| Crystal | Theory | Interfacial energy [J/m^2] |
|---|---|---|
| Hf2Ni on AlAs(001) | ML-r2SCAN | 0.32 |
| CdS (000-1)–ScRh3 interface | ML-r2SCAN | -0.43 |
| Ti5Sn3 on GaP(110) | ML-r2SCAN | -0.26 |
| ZnO (000-1)–Rh2Si interface | ML-r2SCAN | 0.89 |
| CdTe (110)–Y5Sn3 interface | ML-r2SCAN | -0.80 |
| AlP (110)–NbPd3 interface | ML-r2SCAN | 0.65 |
| CaGe on AlGaAs2(110) | ML-r2SCAN | -0.25 |
| Si (111)–NiP3 interface | ML-r2SCAN | 0.57 |
| CdTe (001)–WP2 interface | ML-r2SCAN | 1.52 |
| CdTe (001)–ZrB12 interface | ML-r2SCAN | 1.55 |
| AlAs (001)–Gd3Si5 interface | ML-r2SCAN | 0.11 |
| AlP (110)–IrGe interface | ML-r2SCAN | 0.88 |